Estimates for ideal, clean interfaces

Crystal  Method  Remark  W<sub>sep</sub> [J/m²]
Im-3m W(110) on C2/m Sc2Si2O7(110)  ML-estimated r2SCAN+rVV10  this method failed a lab check: work of separation  1.4
hexagonal Co(0001) with a hexagonal LaZn<sub>5</sub>(0001) overlayer  ML-estimated r2SCAN+rVV10  -  3.2